These calculated values have been blurred a little, so none is exact

Crystal, Space group, Case, Theory, Charge transition level (+1/0) below the conduction band minimum [eV]
diamond cubic Si, Fd-3m, vacancy on the Si site paired with an O_i interstitial, approximate HSE06, 0.93